Formula, Space group, System, Theory, Remark, Result
LaY₆CrNi₂Ru₂, "P3̄m1, trigonal", -, ML-r2SCAN, -, unscreened Drude ħω_p 2.6 eV
Pb₃SiO₄F₂, "Pnma, orthorhombic", 300 K, ML-r²SCAN+U, -, median vg (heat carriers) 1.3 km s⁻¹
Ag4Na2TeO6, P21/c, -, ML-r²SCAN shifted to the HSE06 gap, -, direct contribution to the absorption coefficient at 589 nm 0 per μm
TiO₂(101) (I4₁/amd) contacted by hexagonal Nb₄AlC₃(0001), -, -, ML-r²SCAN+rVV10 with HSE06 band edges, this method failed a lab check, hole Schottky barrier 3.5 eV
La₄CN, "P2/m, monoclinic", -, ML-r²SCAN+rVV10, -, TD 161 K
intermetallic SnPt₅Zn₂, "Immm, orthorhombic", -, ML-r2SCAN, -, spectral width of the indefinite-permittivity range 0.00 eV
LiZnN, P21/c, Al on Zn's site, ML-DD-RSH-CAM, further charges may be stable, transition level ε(+/0) measured down from the CBM 0.1 eV
NaAgSnCl4, Imma, -, ML-r²SCAN+rVV10, -, density 3.5 g/cc
sodium thallium scandium chloride Na₂TlScCl₆, "R3̄, rhombohedral", -, ML-r²SCAN+rVV10 shifted to the HSE06 gap, -, direct contribution to the absorption coefficient at 589 nm 0 per μm
intermetallic Y₂InCu, "Fm3̄m, cubic", -, ML-PBEsol, -, magnetic moment 0.00 μB per atom
Ca₂MgSbAs, "Cmc2₁, orthorhombic", -, ML-r2SCAN, -, electronic band gap at the r2SCAN level without SOC 1.2 eV
MgCo2Sn2, P-3m1, -, ML-r2SCAN, -, magnetic moment 0.00 μB per atom